## Sr3Ga2P4 in C2/c, Sr on Ga's site
ML-r2SCAN with HSE06 band edges results
remark: further charges may be stable
trap level Et − Ev (0/-): 0.22 eV